{"formula": "CuZn(110) deposited on LaInO3(100)", "xc": "ML-r2SCAN+rVV10", "remark": "this method failed a lab check", "ideal work of separation (W_sep) [J/m^2]": 1.3}
{"formula": "Tl(0001) deposited on BaO(110)", "xc": "ML-r2SCAN+rVV10", "remark": "this method failed a lab check", "ideal work of separation (W_sep) [J/m^2]": 0.8}
{"formula": "Fe(110) on C(0001) (graphite structure)", "xc": "ML-r2SCAN+rVV10", "remark": "this method failed a lab check", "ideal work of separation (W_sep) [J/m^2]": 0.7}
{"formula": "CuPd(110) deposited on MgF2(110)", "xc": "ML-r2SCAN+rVV10", "remark": "this method failed a lab check", "ideal work of separation (W_sep) [J/m^2]": 0.6}
{"formula": "Na(110) deposited on MgTiO3(10−14)", "xc": "ML-r2SCAN+rVV10", "remark": "this method failed a lab check", "ideal work of separation (W_sep) [J/m^2]": 0.7}
{"formula": "Al(111) on Nb2C(01−11) (anti-CdI2 structure)", "xc": "ML-r2SCAN+rVV10", "remark": "this method failed a lab check", "ideal work of separation (W_sep) [J/m^2]": 3.1}
{"formula": "NiAl(110) deposited on LaScO3(010)", "xc": "ML-r2SCAN+rVV10", "remark": "this method failed a lab check", "ideal work of separation (W_sep) [J/m^2]": 1.5}
{"formula": "Na(110) deposited on N-terminated Ta2N(0001)", "xc": "ML-r2SCAN+rVV10", "remark": "this method failed a lab check", "ideal work of separation (W_sep) [J/m^2]": 1.4}
{"formula": "Ca(001) on Ga2O3(0001) (corundum structure)", "xc": "ML-r2SCAN+rVV10", "remark": "this method failed a lab check", "ideal work of separation (W_sep) [J/m^2]": 2.5}
{"formula": "CoAl(110) deposited on YVO4(100)", "xc": "ML-r2SCAN+rVV10", "remark": "this method failed a lab check", "ideal work of separation (W_sep) [J/m^2]": 0.9}
{"formula": "Pt(111) deposited on MgCO3(10−14)", "xc": "ML-r2SCAN+rVV10", "remark": "this method failed a lab check", "ideal work of separation (W_sep) [J/m^2]": 0.6}
{"formula": "Al(001) deposited on Mo-terminated MoB2(0001)", "xc": "ML-r2SCAN+rVV10", "remark": "this method failed a lab check", "ideal work of separation (W_sep) [J/m^2]": 4.2}
{"formula": "Cu3Au(111) on Mo2C(111) (ζ-Fe2N structure)", "xc": "ML-r2SCAN+rVV10", "remark": "this method failed a lab check", "ideal work of separation (W_sep) [J/m^2]": 3.0}
{"formula": "CuPd(110) deposited on Li2SiO3(100)", "xc": "ML-r2SCAN+rVV10", "remark": "this method failed a lab check", "ideal work of separation (W_sep) [J/m^2]": 0.6}
{"formula": "Au(111) on Si-ended CoSi(111) (FeSi structure)", "xc": "ML-r2SCAN+rVV10", "remark": "this method failed a lab check", "ideal work of separation (W_sep) [J/m^2]": 2.5}
{"formula": "Rh(001) deposited on S-terminated Ti2SC(0001)", "xc": "ML-r2SCAN+rVV10", "remark": "this method failed a lab check", "ideal work of separation (W_sep) [J/m^2]": 2.9}